Rough figures, taken from calculations and perturbed at random.

Evaluating the transition level above valence band (-1/-2) for a sulfur-for-nitrogen substitution complexed with a vacancy on the gallium sublattice in hexagonal GaN (remark: S_N–v_Ga can rearrange into a lower defect) with approximate r²SCAN gives 1.10 eV.
For a BiITe/platinum diselenide van der Waals heterostructure, the approximate r²SCAN+rVV10 with HSE06 band edges electron barrier from the lower sheet into the upper is -0.28 eV.
Checked the approximate r²SCAN+rVV10 work of separation for a film of antimony(0001) on Ti-terminated lead titanate (100) (remark: this method failed a lab check: a work of adhesion's change between two substrates) and got 0.34 J/m².
Density functional theory with approximate r²SCAN puts the transition level above valence band (+1/0) for a magnesium-for-indium substitution complexed with a titanium-for-indium substitution in c-In2O3 at 0.10 eV.
